crystal  space group  case  method  remark  result
ordered Ba2.5Sr0.5As2  Immm  -  ML-r2SCAN+rVV10  -  energy of formation -1.3 eV per atom
Sn24RuAs7Te24  Cm  -  ML-r2SCAN+rVV10  -  estimated band gap 0.0 eV
diyttrium carbide contact on silicon(111), with Li segregation  -  -  ML-r2SCAN with HSE06 band edges  this method failed a lab check  electron barrier 0.3 eV
(10-11)-oriented Ge3SiTe5 surface  R-3m  -  ML-r2SCAN+rVV10  -  surface energy 0.3 J/m²
mercury arsenide HgAs2  C2/c  (110) face  ML-r2SCAN meta-GGA  -  surface energy 0.3 J/m²
amorphous WSiH (atomic ratio W:Si:H = 59:21:20, 1.640 g/cm3)  -  -  ML-r2SCAN meta-GGA  a learned potential made the glass  static dielectric constant 16
lead(001) bonded to fluorite-structured barium fluoride (110)  -  -  ML-r2SCAN+rVV10  this method failed a lab check  work of separation 0.2 J/m²
Y2PdPt3Al2 intermetallic  P3m1  -  ML-r2SCAN meta-GGA  -  shear modulus 48 GPa
amorphous YGeSe (atomic ratio Y:Ge:Se = 11:44:45)  -  -  ML-r2SCAN+rVV10  a learned potential made the glass  density 4.9 g/cm³
LiBrF6  Amm2  -  ML-r2SCAN meta-GGA  -  energy of formation -1.4 eV per atom
ZrNi contact on SiGe(001)  -  -  ML-r2SCAN with HSE06 band edges  this method failed a lab check  electron barrier 0.5 eV
W3B7O13At  F-43c  -  ML-r2SCAN+U and HSE06  -  static permittivity 10